ML-DFT (r2SCAN) gives SrCa3Zr16C12N8 (R-3m) a predicted band gap of 0.00 eV.